According to ML-r2SCAN+U, CaV8CdCo2O24 (P31m) (remark: without LO-TO splitting) has a highest-frequency Γ mode without LO–TO splitting of 1005 1/cm.
At the ML-r2SCAN level, Hf18Zn3C5 (C2) (remark: without LO-TO splitting) shows a highest-frequency Γ mode without LO–TO splitting of 587 1/cm.
At the ML-r2SCAN level, Sr2Cs2Al (#43) (remark: without LO-TO splitting) shows a highest-frequency Γ mode without LO–TO splitting of 236 1/cm.
According to ML-r2SCAN+rVV10, Ca5Zn3Cd2Cu10Te15Se5 (#2) (remark: without LO-TO splitting) has a highest-frequency Γ mode without LO–TO splitting of 250 1/cm.
At the ML-r2SCAN+rVV10 level, Ca4CdAs2I4 (#4) (remark: without LO-TO splitting) shows a highest-frequency Γ mode without LO–TO splitting of 253 1/cm.
According to ML-r2SCAN+U, Mg3Mn12Co2O28 (#2) (remark: without LO-TO splitting) has a highest-frequency Γ mode without LO–TO splitting of 688 1/cm.
At the ML-r2SCAN+U level, Ga7Ti5O18 (#1) (remark: without LO-TO splitting) shows a highest-frequency Γ mode without LO–TO splitting of 764 1/cm.
At the ML-r2SCAN level, Ca8Sn3B2PbO19 (#14) (remark: without LO-TO splitting) shows a highest-frequency Γ mode without LO–TO splitting of 1031 1/cm.
According to ML-r2SCAN+rVV10, Cs4Rb4Te3O (#156) (remark: without LO-TO splitting) has a highest-frequency Γ mode without LO–TO splitting of 244 1/cm.
According to ML-r2SCAN, Sr2NbN3 (#186) (remark: without LO-TO splitting) has a highest-frequency Γ mode without LO–TO splitting of 877 1/cm.
At the ML-r2SCAN level, SrSn(PO4)2 (P-3) (remark: without LO-TO splitting) shows a highest-frequency Γ mode without LO–TO splitting of 1190 1/cm.
At the ML-r2SCAN level, Na2(OH)I (#62) (remark: without LO-TO splitting) shows a highest-frequency Γ mode without LO–TO splitting of 3742 1/cm.